A fitted model's guesses for known or invented materials.

Within ML-DFT (r2SCAN), YBiO2F2 (P-4m2) is found to have a v_m of 2.87 km/s.

Within ML-r²SCAN+rVV10, Sn3Te2S2 (C2/m) is found to have an imaginary dielectric function ε_2 (interband only) at 1.5 eV of 9.2.

Sc3NiCu2Sn3 (P-62m) was studied in ML-DFT (r2SCAN), where its Fermi-level density of states g(E_F) in the presence of SOC equals 0.317 per eV per atom.

AgMnPdF6 (C2/c) was studied in ML-DFT (r2SCAN), where its predicted band gap volume deformation potential equals 2.66 eV.

RaIn5GaSe10 (Cmc2_1) (300 K) was studied in ML-r²SCAN+rVV10, where its lattice thermal conductivity κ_l in the c direction equals 0.46 W/mK.

BaTiRhP2 (I-4m2) was studied in ML-DFT (r2SCAN), where its smallest intraband plasma frequency equals 1.26 eV.

Within ML-r²SCAN shifted to the HSE06 gap, Rb6HfO5 (I4mm) is found to have an index of refraction for c-polarized light (589 nm) of 1.75.

Sc6PtPd5 (Immm) was studied in ML-DFT (r2SCAN), where its reflectance at 550 nm equals 42.6 %.

Within ML-r²SCAN+rVV10 shifted to the HSE06 gap, C13H10Cl2As2PtTe (P-1) is found to have an ideal solar cell efficiency for a 0.5 μm thick absorber with direct absorption only of 9.0 %.

Within ML-r²SCAN+U, Sr4PdFe3O12 (Im-3m) is found to have a spin polarization of the current of 79 %.

Within ML-r²SCAN + spin-orbit coupling, Se20H19F (P-1) is found to have a spin-splitting energy ΔE (CB) of 0.0 meV.

ZnMgSiSe2S2 (P21) was studied in ML-DFT (r2SCAN), where its electron polaron coupling constant α equals 0.76.

Within ML-DFT (r2SCAN), Zn9Co6IrRu6 (C2/m) is found to have a spectral width of the indefinite-permittivity range of 0.000 eV.

V12Ni3Ge (Pmmm) was studied in ML-DFT (r2SCAN), where its density of states at the Fermi level equals 1.08 per eV per atom.

Within ML-r²SCAN+rVV10, TlCuPaS3 (Cmcm) is found to have a largest magnetic moment from the spin density integrated over an atomic sphere of 0.88 μB.

K4FeTe3 (P21/m) was studied in ML-DFT (r2SCAN), where its equivalent Debye temperature for the first phonon frequency moment equals 189 K.

Within ML-DFT (r2SCAN), LaBiMn (Pnma) is found to have an imaginary dielectric function ε_2 (interband only) at 0.5 eV of 19.1.

Within ML-r²SCAN+rVV10 with HSE06 band edges, a hexagonal Cd (10-10) contact on hexagonal MoS2 (0001) (remark: this method failed a lab check) is found to have a Schottky barrier Φ_p of 1.08 eV.

Hf7Mn14Ge3S5O42 (P-1) was studied in ML-r²SCAN+rVV10, where its Young's modulus E equals 138 GPa.

Within ML-r²SCAN+rVV10 shifted to the HSE06 gap, Cs2HI (R-3m) is found to have an ideal solar cell efficiency for a 0.5 μm thick absorber with direct absorption only of 0.0 %.

Within ML-DFT (r2SCAN), Ru2VSi (P4/mmm) is found to have a reflectance at 450 nm of 55.8 %.

Sr4Mg3Ni2 (C2/m) was studied in ML-DFT (r2SCAN), where its average interband ε₂ between 800 and 2500 nm equals 32.8.

CoIr9Sn2 (P4/mmm) was studied in ML-DFT (r2SCAN), where its elastic stiffness C66 equals 167.0 GPa.

Al3BeC2H2F (R3) was studied in ML-hybrid DFT (HSE06), where its predicted lowest direct bandgap equals 3.75 eV.